## CaMgCdS2 (P21/m)
ML-r²SCAN+rVV10 results
predicted energy band gap: 1.00 eV

## In2MoO5 (P-42m)
ML-r²SCAN+U results
predicted energy band gap: 0.82 eV

## SrHg2 (P6/mmm)
ML-r2SCAN results
predicted energy band gap: 0.00 eV

## CsPd2Ga2 (C2/m)
ML-r²SCAN+rVV10 results
predicted energy band gap: 0.00 eV